Estimated by a model fitted to DFT

When Ibam SiS2(010) on F-43m AlAs(110) is calculated with surrogate r2SCAN+rVV10, the work of separation is 0.21 J/m².
When Sc5Si3(10-10)/KI(110) is calculated with surrogate r2SCAN+rVV10 (remark: this method failed a lab check: work of separation), the work of separation is 0.56 J/m².
We ran surrogate r2SCAN+rVV10 on Au(111) on C(0001) (graphite structure) (remark: this method failed its lab check) and found that its work of separation is 0.47 J/m².
When SrNb2O6(010)/Sc2Se3(001) is calculated with surrogate r2SCAN+rVV10, the work of separation is 0.83 J/m².
When FeNi3(111)/Sn(110) is calculated with surrogate r2SCAN+rVV10, the work of separation is 2.59 J/m².
When Be(0001)/LaGa2(10-11) is calculated with surrogate r2SCAN+rVV10, the work of separation is 2.18 J/m².
We ran surrogate r2SCAN+rVV10 on ZrRu(110)/TiSi2(001) (Cmcm) and found that its work of separation is 3.6 J/m².
When P-3m1 Sb2Te(0001) on Pnma PtGe(101) is calculated with surrogate r2SCAN+rVV10, the work of separation is 1.16 J/m².
When Ir(110)/CsHgF3(100) is calculated with surrogate r2SCAN+rVV10 (remark: this method failed a lab check: work of separation), the work of separation is 2.41 J/m².
We ran surrogate r2SCAN+rVV10 on I4/mcm Zr2Si(001) on I-42d AgAlTe2(101) (remark: this method failed a lab check: work of separation) and found that its work of separation is 2.16 J/m².
We ran surrogate r2SCAN+rVV10 on Hf3Ge(100)/LuS(100) and found that its work of separation is 2.4 J/m².
When TmTl(100)/AuSn(10-10) is calculated with surrogate r2SCAN+rVV10, the work of separation is 2.51 J/m².
We ran surrogate r2SCAN+rVV10 on CoPt(001)/ZrGe(110) and found that its work of separation is 3.92 J/m².
When TiSi2(010) (Fddd)/ZrB2(10-11) is calculated with surrogate r2SCAN+rVV10, the work of separation is 2.89 J/m².
When P63/mmc Mg(10-11) on C2/m TiO(20-1) is calculated with surrogate r2SCAN+rVV10, the work of separation is 1.53 J/m².
When K(110) in contact with scheelite-structured CaWO4(001) is calculated with surrogate r2SCAN+rVV10 (remark: this method failed a lab check: a work of adhesion's change between two substrates), the work of separation is 0.56 J/m².
When I4/mmm WSi2(110) on Fd-3m Si(110) is calculated with surrogate r2SCAN+rVV10 (remark: this method failed a lab check: work of separation), the work of separation is 2.78 J/m².
We ran surrogate r2SCAN+rVV10 on P-3m1 Co2AlSi2(01-11) on Amm2 KNbO3(100) (remark: this method failed a lab check: work of separation) and found that its work of separation is 0.55 J/m².
When ScSi(001)/tetragonal BaTiO3(100) is calculated with surrogate r2SCAN+rVV10 (remark: this method failed a lab check: work of separation), the work of separation is 1.6 J/m².
We ran surrogate r2SCAN+rVV10 on Pm-3m MgPd(111) on Cmc21 Ca3Ti2O7(100) (remark: this method failed a lab check: work of separation) and found that its work of separation is 1.39 J/m².
When Ge2Sb2Te5(0001)/XeF3(10-1) is calculated with surrogate r2SCAN+rVV10, the work of separation is 1.05 J/m².
We ran surrogate r2SCAN+rVV10 on HfO2(010) (Pbca)/ScN(100) and found that its work of separation is 1.08 J/m².
When ZnAs2(100)/Cu3VS4(110) is calculated with surrogate r2SCAN+rVV10, the work of separation is 0.78 J/m².
We ran surrogate r2SCAN+rVV10 on Ta3N5(001)/ZnSnF6(01-12) and found that its work of separation is 0.98 J/m².